{"compound": "Mn2SnO6", "space_group": "P-31m", "system": "at 300 K", "method": "ML-DFT (r2SCAN)", "heat capacity weighted anharmonic linewidth percent of frequency": 0.65}
{"compound": "orthorhombic Ca2SbN3", "space_group": "Cmc21", "system": "at 300 K", "method": "ML-DFT (r2SCAN)", "heat capacity weighted anharmonic linewidth percent of frequency": 1.08}
{"compound": "Rb2TiSb2", "space_group": "Ibam", "system": "at 300 K", "method": "ML-r²SCAN+rVV10", "heat capacity weighted anharmonic linewidth percent of frequency": 2.81}
{"compound": "orthorhombic C5H9N2O8Tb", "space_group": "C2221", "system": "at 300 K", "method": "ML-DFT (r2SCAN)", "heat capacity weighted anharmonic linewidth percent of frequency": 7.90}
{"compound": "triclinic Sc2InMnO6", "space_group": "P1", "system": "at 300 K", "method": "ML-r²SCAN+U", "heat capacity weighted anharmonic linewidth percent of frequency": 1.84}
{"compound": "Ba2MgSi2O7", "space_group": "C2/c", "system": "at 300 K", "method": "ML-DFT (r2SCAN)", "heat capacity weighted anharmonic linewidth percent of frequency": 1.88}
{"compound": "trigonal BiSiTe3", "space_group": "P-31m", "system": "at 300 K", "method": "ML-r²SCAN+rVV10", "heat capacity weighted anharmonic linewidth percent of frequency": 1.53}
{"compound": "tetragonal Sr3Y4V2O14", "space_group": "I4122", "system": "at 300 K", "method": "ML-DFT (r2SCAN)", "heat capacity weighted anharmonic linewidth percent of frequency": 3.58}